Estimated by a model fitted to DFT

Formula & Space group & Case & Method & Remark & Result \\
\hline
ferroelectric orthorhombic HfO$_{2}$ & - & interstitial manganese next to interstitial sodium & surrogate DFT-HSE06 & shallow levels aren't counted & (-/2-) charge transition level below the CBM 0.44 eV \\
monoclinic ZrO$_{2}$ & - & niobium replacing zirconium next to interstitial carbon & ML-DFT-HSE06 & shallow levels aren't counted & (-/2-) charge transition level below the CBM 0.77 eV \\
wurtzite GaN & P63mc & Sr on Ga's site next to W on Ga's site & surrogate DFT-HSE06 & shallow levels aren't counted & (2+/+) charge transition level below the CBM 1.48 eV \\
zircon-type HfSiO$_{4}$ & - & indium replacing silicon next to interstitial carbon & ML-estimated DFT-HSE06 & shallow levels aren't counted & (+/0) charge transition level below the CBM 3.81 eV \\
wurtzite AlN & #186 & iron replacing aluminum next to a nitrogen interstitial & estimated DFT-HSE06 & shallow levels aren't counted & (2+/+) charge transition level below the CBM 5.09 eV \\